Task: estimate the ML-r2SCAN+rVV10 result for HgGa2Se4 (I-4) (at 300 K).
Answer: lattice thermal conductivity without isotope scattering 2.12 W/(m·K)